These calculated values have been blurred a little, so none is exact

With approximate HSE06, we obtain for the Al_Ge-Ga_Ge complex in rutile GeO2 a binding energy of the pair in charge state 0 of -0.09 eV. Calculations on Zn on the Ga sublattice in the first coordination shell of an extra Li atom between lattice sites in α-GaN with approximate HSE06 yield a binding energy of the 0 complex of 0.52 eV. With approximate HSE06, we obtain for an yttrium atom occupying a zirconium site beside nitrogen replacing an oxygen atom in Hf0.5Zr0.5O2 in hafnia's polar orthorhombic form, with Hf and Zr in alternate (001) planes (remark: the host may rearrange around N_O–Y_Zr(+4); N_O–Y_Zr(+4) may not be converged; the host may rearrange around N_O(+5); N_O(+5) may not be converged) a binding energy (positive if they attract) (N_O(+5) + Y_Zr(-1) → N_O–Y_Zr(+4)) of 0.99 eV. Calculations on the first-neighbour pair formed by substitutional Al on the Si site and Au occupying one Si site in diamond cubic Si with approximate HSE06 yield a binding energy (positive if they attract) (Al_Si(-1) + Au_Si(+1) + h⁺ → Al_Si–Au_Si(+1)) of 1.47 eV. Calculations on C on N's site next to a vacancy of N in cubic BN with approximate HSE06 (remark: C_N–v_N can rearrange into a lower defect) yield a +1/0 level, VBM-referenced of 0.81 eV. With approximate HSE06, we obtain for Ca on Al's site next to La on Al's site in α-Al2O3 a fixed-charge binding energy for Ca_Al(0) + La_Al(0) → Ca_Al–La_Al(0) of 0.29 eV. With approximate HSE06, we obtain for the Si_Hf-V_O complex in ferroelectric orthorhombic HfO2 a fixed-charge binding energy (q = +2) of 1.42 eV. Calculations on the nearest-neighbour configuration of an extra H atom between lattice sites and one O atom in place of a host N atom in wurtzite AlN with approximate HSE06 yield a thermodynamic +2/0 level above the valence band of 2.47 eV.